Surrogate-model predictions

According to estimated HSE, a Ta–Zr defect pair (Ta_Ti–Zr_Ti) in rutile titanium(IV) oxide (remark: shallow levels aren't counted) has a transition level above valence band (+1/0) of 3.16 eV.
At the ML-HSE level, F on As's site next to Mn on Al's site in zinc-blende AlAs (F-43m) shows a binding energy (positive if they attract) (F_As(+1) + Mn_Al(-1) → F_As–Mn_Al(0)) of 1.17 eV.
According to estimated HSE, a Li–Zn defect pair (Li_Hf–Zn_Hf) in ordered Hf0.5Zr0.5O2 (Pc, #7) (modeled as an ordered alloy) has a binding energy (positive if they attract) (Li_Hf(-3) + Zn_Hf(-2) → Li_Hf–Zn_Hf(-5)) of -0.64 eV.
According to surrogate HSE, Ca on Y's site next to Mn on Y's site in bixbyite Y2O3 has a binding energy (positive if they attract) (Fermi level at the conduction band's bottom) of -0.37 eV.
At the ML-HSE level, a Be–O defect pair (Be_Ga–O_i) in β-gallium sesquioxide (C2/m, #12) (remark: shallow levels aren't counted) shows a transition level above valence band (-1/-3) of 3.87 eV.
According to estimated HSE, interstitial Co next to interstitial Co in theta-Al2O3 (C2/m) (remark: shallow levels aren't counted) has a transition level above valence band (+2/+1) of 4.77 eV.
At the ML-estimated HSE level, a vacancy of Zr next to interstitial Ni in monoclinic ZrO2 (P21/c) (remark: shallow levels aren't counted) shows a transition level above valence band (0/-1) of 1.72 eV.
At the ML-predicted r²SCAN level, V_Zn-mediated Cu_Zn diffusion in zinc monosulfide (F-43m, #216) (zinc-blende, -1 charge state) shows a migration barrier of 1.38 eV.
At the surrogate HSE level, a Mg–Sc defect pair (Mg_C–Sc_C) in cubic diamond (carbon) shows a binding energy (positive if they attract) (Mg_C(0) + Sc_C(-1) → Mg_C–Sc_C(-1)) of 5.49 eV.
At the surrogate r²SCAN level, C migration by the interstitial mechanism in Ge (Fd-3m) (diamond-cubic, charge -2) shows a migration barrier of 0.64 eV.
At the ML-r²SCAN level, Cr_i diffusion in lanthanum aluminium oxide (R-3c, #167) (rhombohedral, +3 charge state) shows a migration barrier of 2.1 eV.
According to surrogate HSE, Ta_i diffusion in tungsten(IV) selenide (P63/mmc, #194) (bulk 2H, +1 charge state) has a migration barrier of 1.52 eV.
According to estimated HSE, Ge on C's site next to vanadium (V, which isn't a vacancy) on Si's site in 4H-SiC (P63mc) (remark: shallow levels aren't counted) has a transition level above valence band (0/-1) of 2.18 eV.
At the ML-HSE level, a pair made of substitutional F and vanadium in an interstitial position in elemental silicon (remark: shallow levels aren't counted) shows a transition level above valence band (+2/+1) of 0.08 eV.
According to ML-predicted r²SCAN, P_i diffusion in zinc telluride (-1 charge state) has a migration barrier of 0.67 eV.
According to ML-HSE, Ca on Ce's site next to interstitial F in ceria (CeO2) (Fm-3m) has a binding energy (positive if they attract) (Ca_Ce(-1) + F_i(0) → Ca_Ce–F_i(-1)) of 1.21 eV.